Estimated by a model fitted to DFT

Gd<sub>2</sub>BiO<sub>2</sub>(103) deposited on ScSi(010) was studied in ML-estimated r2SCAN+rVV10, where its work of separation equals 1.54 J/m².

Pt(110) deposited on WN(10-12) was studied in ML-estimated r2SCAN+rVV10, where its work of separation equals 5.83 J/m².

Within ML-estimated r2SCAN+rVV10, Zr<sub>5</sub>Te<sub>4</sub>(110) deposited on Hf<sub>3</sub>Te<sub>2</sub>(001) is found to have a work of separation of 0.65 J/m².

Within ML-estimated r2SCAN+rVV10, TbAs(100) deposited on TbHg(100) is found to have a work of separation of 1.97 J/m².

Within ML-estimated r2SCAN+rVV10, R3m RbIO3(11-20) on P-4m2 CdZnTe2(100) [zincblende (110)] is found to have a work of separation of 0.58 J/m².

Within ML-estimated r2SCAN+rVV10, WSi-terminated W5Si3-type W<sub>5</sub>Si<sub>3</sub>(110) covered by Ru(0001) (remark: this method has passed no lab check, and failed one on pairs that react) is found to have a work of separation of 5.16 J/m².

Within ML-estimated r2SCAN+rVV10, Fm-3m NbN(100) on Fm-3m Co2FeAl(110) is found to have a work of separation of 2.63 J/m².

I4/mcm CuAl2(101) on Fm-3m VH2(111) was studied in ML-estimated r2SCAN+rVV10, where its work of separation equals 1.91 J/m².

MgPdF<sub>6</sub>(11-20) deposited on KLaTe<sub>2</sub>(0001) was studied in ML-estimated r2SCAN+rVV10, where its work of separation equals 0.91 J/m².

K<sub>2</sub>O(111) deposited on La<sub>3</sub>TaO<sub>7</sub>(110) was studied in ML-estimated r2SCAN+rVV10, where its work of separation equals 1.42 J/m².

Within ML-estimated r2SCAN+rVV10, LaCd(111) deposited on Pt<sub>3</sub>Si(110) is found to have a work of separation of 3.28 J/m².

Within ML-estimated r2SCAN+rVV10, Sr<sub>3</sub>Ti<sub>2</sub>O<sub>7</sub>(001) deposited on CaZnF<sub>4</sub>(001) is found to have a work of separation of 0.97 J/m².

KErTe<sub>2</sub>(10-11) deposited on ZrSe<sub>2</sub>(0001) was studied in ML-estimated r2SCAN+rVV10, where its work of separation equals 0.22 J/m².

Within ML-estimated r2SCAN+rVV10, ZrB<sub>2</sub>(11-20) deposited on TiSi<sub>2</sub>(010) [Cmcm] is found to have a work of separation of 3.81 J/m².

P4/nmm NdOCl(001) on P213 RuSi(100) was studied in ML-estimated r2SCAN+rVV10, where its work of separation equals 0.6 J/m².

FeB-type TiB(210) covered by Pd(111) was studied in ML-estimated r2SCAN+rVV10 (remark: this method has passed no lab check, and failed one on pairs that react), where its work of separation equals 4.84 J/m².

Within ML-estimated r2SCAN+rVV10, RuB<sub>2</sub>(100) deposited on Rb<sub>2</sub>O(111) (remark: this method failed a lab check: work of separation) is found to have a work of separation of 0.67 J/m².

Hf<sub>3</sub>Te<sub>2</sub>(001) deposited on TiH<sub>2</sub>(101) was studied in ML-estimated r2SCAN+rVV10, where its work of separation equals 0.5 J/m².

Within ML-estimated r2SCAN+rVV10, Pm-3m ScAl3(100) on Fddd TiGe2(111) is found to have a work of separation of 2.06 J/m².

Tm(0001) deposited on AlSb(110) was studied in ML-estimated r2SCAN+rVV10 (remark: this method failed a lab check: work of separation), where its work of separation equals 2.16 J/m².

Within ML-estimated r2SCAN+rVV10, Pnma BaCu2Se2(001) on P41212 SiO2(101) is found to have a work of separation of 1.92 J/m².

Within ML-estimated r2SCAN+rVV10, Pd(001) on TiAl-ended Ti3AlN(111) (antiperovskite structure) (remark: this method has passed no lab check, and failed one on pairs that react) is found to have a work of separation of 5.22 J/m².

Cmcm BaZnOS(010) on P4mm BaTiO3(210) was studied in ML-estimated r2SCAN+rVV10, where its work of separation equals 0.82 J/m².

Within ML-estimated r2SCAN+rVV10, TaSb<sub>2</sub>(20-1) deposited on wurtzite CuI(11-20) (remark: this method failed a lab check: work of separation) is found to have a work of separation of 0.39 J/m².

Nb<sub>2</sub>Se<sub>3</sub>(10-1) deposited on Bi<sub>2</sub>O<sub>2</sub>Se(103) was studied in ML-estimated r2SCAN+rVV10 (remark: this method failed a lab check: work of separation), where its work of separation equals 0.54 J/m².

Fm-3m Co2MnGa(110) on R-3m PtCoO2(01-12) was studied in ML-estimated r2SCAN+rVV10, where its work of separation equals 2.89 J/m².

LiGa(110) deposited on Gd<sub>2</sub>Sn<sub>2</sub>O<sub>7</sub>(110) was studied in ML-estimated r2SCAN+rVV10 (remark: this method failed a lab check: work of separation), where its work of separation equals 1.36 J/m².

Within ML-estimated r2SCAN+rVV10, Ti<sub>5</sub>Si<sub>3</sub>(10-10) deposited on PbF<sub>2</sub>(110) (remark: this method failed a lab check: work of separation) is found to have a work of separation of 2.19 J/m².

GaAs(110) deposited on Li<sub>2</sub>Te(111) was studied in ML-estimated r2SCAN+rVV10, where its work of separation equals 0.36 J/m².

SrWO<sub>4</sub>(001) deposited on Cu<sub>3</sub>NbSe<sub>4</sub>(100) was studied in ML-estimated r2SCAN+rVV10, where its work of separation equals 0.62 J/m².

Within ML-estimated r2SCAN+rVV10, Si<sub>3</sub>N<sub>4</sub>(0001) (α-silicon nitride type) covered by Rh(001) (remark: this method failed its lab check) is found to have a work of separation of 2.57 J/m².

RuAl(100) deposited on YPt<sub>2</sub>(110) was studied in ML-estimated r2SCAN+rVV10, where its work of separation equals 3.82 J/m².